Task: estimate the ML-r2SCAN+D3 result for amorphous Ge17Si2S81 (at.%) (remark: a learned potential made the glass).
Answer: per-atom formation energy -0.14 eV atom⁻¹

Q: What does ML-DFT (r2SCAN) give for Na2Th2Ir5Si5 in P4/mmm?
A: The incompressibility is 78 GPa.